Approximate values from a learned model (not calculations):

According to ML-r2SCAN, glassy P<sub>3</sub>Te<sub>5</sub>Se<sub>92</sub> (remark: a learned potential made the glass) has a zero-frequency dielectric constant of 9.
According to ML-r2SCAN, glassy (In<sub>2</sub>O<sub>3</sub>)<sub>0.583</sub>(SiO<sub>2</sub>)<sub>0.233</sub>(Ga<sub>2</sub>O<sub>3</sub>)<sub>0.083</sub>(HfO<sub>2</sub>)<sub>0.1</sub> (remark: a learned potential made the glass) has a zero-frequency dielectric constant of 14.
At the ML-r2SCAN level, glassy As<sub>46</sub>Se<sub>23</sub>S<sub>31</sub> (remark: a learned potential made the glass) shows a zero-frequency dielectric constant of 10.
At the ML-r2SCAN level, glassy Si<sub>0.51</sub>Sr<sub>0.32</sub>Zr<sub>0.17</sub>O<sub>0.721</sub>N<sub>0.639</sub> (remark: a learned potential made the glass) shows a zero-frequency dielectric constant of 12.
According to ML-r2SCAN, amorphous Ge18As77Se5 (remark: a learned potential made the glass) has a zero-frequency dielectric constant of 16.
At the ML-r2SCAN level, glassy (ZrO<sub>2</sub>)<sub>0.81</sub>(Lu<sub>2</sub>O<sub>3</sub>)<sub>0.113</sub>(Y<sub>2</sub>O<sub>3</sub>)<sub>0.042</sub>(La<sub>2</sub>O<sub>3</sub>)<sub>0.036</sub> (remark: a learned potential made the glass) shows a zero-frequency dielectric constant of 22.
According to ML-r2SCAN, glassy (SiO<sub>2</sub>)<sub>0.96</sub>(CaO)<sub>0.04</sub> (remark: a learned potential made the glass) has a zero-frequency dielectric constant of 4.2.
According to ML-r2SCAN, glassy Al<sub>0.72</sub>Si<sub>0.28</sub>O<sub>0.961</sub>N<sub>0.452</sub> (remark: a learned potential made the glass) has a zero-frequency dielectric constant of 8.